Estimates, from a fitted model

Per our discussion, Ca$_2$TaN$_3$ has an ML-estimated high-frequency permittivity of 5.5.